At the ML-DFT (r2SCAN) level, the (010) surface of Th2TaSiP2N9 (C2/c) (from the bulk band edges) shows an ionization energy of 5.25 eV.

According to ML-hybrid DFT (HSE06), the (110) surface of Cs2NaUBr6 (Fm-3m) (from the bulk band edges) has an ionization energy of 5.11 eV.

According to ML-hybrid DFT (HSE06), the CdO$_2$ (001) surface (Pnnm) (from the bulk band edges) has an ionization energy of 5.96 eV.

At the ML-hybrid DFT (HSE06) level, the (110) surface of Sr2ZnWO6 (Fm-3m) (from the bulk band edges) shows an ionization energy of 7.26 eV.

According to ML-hybrid DFT (HSE06), the (100) surface of Na4OI2 (I4/mmm) (from the bulk band edges) has an ionization energy of 5.10 eV.

According to ML-r2SCAN+rVV10, the ordered SrTe$_{0.25}$S$_{0.75}$ (31-1) surface (C2/m) (from the bulk band edges) has an ionization energy of 4.44 eV.

According to ML-r2SCAN+U, the MgNb$_2$Cr$_4$Ni$_{10}$O$_{20}$ (101) surface (Pnnm) (from the bulk band edges) has an ionization energy of 4.29 eV.

At the ML-r2SCAN+U level, the ThSnO$_4$ (112) surface (Cmcm) (from the bulk band edges) shows an ionization energy of 6.80 eV.

At the ML-r2SCAN+rVV10 level, the (01-11) surface of Mo2SiSe4S2 (P-3m1) (from the bulk band edges) shows an ionization energy of 5.34 eV.

At the ML-DFT (r2SCAN) level, the Cs$_2$HgSiS$_4$ (010) surface (Pmn2$_1$) (from the bulk band edges) shows an ionization energy of 4.15 eV.

At the ML-hybrid DFT (HSE06) level, the BiSbSe$_3$ (103) surface (P2$_1$/m) (from the bulk band edges) shows an ionization energy of 5.39 eV.

According to ML-DFT (r2SCAN), the CrN (210) surface (Fm-3m) (from the bulk band edges) has an ionization energy of 4.34 eV.

According to ML-DFT (r2SCAN), the HfPO$_3$N (120) surface (P4$_1$) (from the bulk band edges) has an ionization energy of 7.30 eV.

According to ML-DFT (r2SCAN), the Li$_3$Nb$_3$O$_6$(BO$_3$)$_2$ (10-10) surface (P-62m) (from the bulk band edges) has an ionization energy of 8.04 eV.

At the ML-hybrid DFT (HSE06) level, the (210) surface of TiV2O4 (Fd-3m) (from the bulk band edges) shows an ionization energy of 4.07 eV.

At the ML-r2SCAN+rVV10 level, the CsNaSiS$_3$ (01-2) surface (P-1) (from the bulk band edges) shows an ionization energy of 5.04 eV.

At the ML-r2SCAN+U level, the FeSb$_2$O$_4$ (001) surface (I4$_1$/amd) (from the bulk band edges) shows an ionization energy of 4.60 eV.

According to ML-hybrid DFT (HSE06), the Ca$_3$P$_4$ (130) surface (Fdd2) (from the bulk band edges) has an ionization energy of 4.24 eV.

At the ML-DFT (r2SCAN) level, the (001) surface of LiPb2IO6 (P21/m) (from the bulk band edges) shows an ionization energy of 5.91 eV.

According to ML-hybrid DFT (HSE06), the B$_2$Ge$_2$O$_7$ (010) surface (C2/m) (from the bulk band edges) has an ionization energy of 8.91 eV.

According to ML-r2SCAN+U, the Ba$_2$Bi$_2$O$_5$ (041) surface (Pbam) (from the bulk band edges) has an ionization energy of 4.10 eV.

According to ML-r2SCAN+rVV10, the (0001) surface of LaSiTe3 (R-3) (from the bulk band edges) has an ionization energy of 5.96 eV.

At the ML-hybrid DFT (HSE06) level, the Cs$_2$CaZn$_2$S$_4$ (010) surface (C2/m) (from the bulk band edges) shows an ionization energy of 5.09 eV.

At the ML-hybrid DFT (HSE06) level, the Y$_2$S$_3$ (10-13) surface (P3$_1$12) (from the bulk band edges) shows an ionization energy of 6.35 eV.

According to ML-DFT (r2SCAN), the (001) surface of CuWO4 (P-1) (from the bulk band edges) has an ionization energy of 7.36 eV.

At the ML-DFT (r2SCAN) level, the CaNb$_2$O$_6$ (111) surface (P2$_1$/c) (from the bulk band edges) shows an ionization energy of 7.25 eV.

According to ML-r2SCAN+rVV10, the Si(SO$_4$)$_2$ (110) surface (C2/m) (from the bulk band edges) has an ionization energy of 9.74 eV.

At the ML-r2SCAN+rVV10 level, the K$_2$Pb$_2$Se$_3$ (13-1) surface (C2/c) (from the bulk band edges) shows an ionization energy of 4.08 eV.

According to ML-hybrid DFT (HSE06), the Na$_2$(NH$_3$)$_2$B$_{12}$H$_{12}$ (10-10) surface (P-3m1) (from the bulk band edges) has an ionization energy of 7.54 eV.

According to ML-DFT (r2SCAN), the C$_7$H$_4$O$_2$SZn (100) surface (C2/c) (from the bulk band edges) has an ionization energy of 5.54 eV.

According to ML-DFT (r2SCAN), the (010) surface of LiGe2N3 (Cmc21) (from the bulk band edges) has an ionization energy of 6.17 eV.

According to ML-hybrid DFT (HSE06), the Zr$_3$O$_3$N$_2$ (110) surface (Cmcm) (from the bulk band edges) has an ionization energy of 6.17 eV.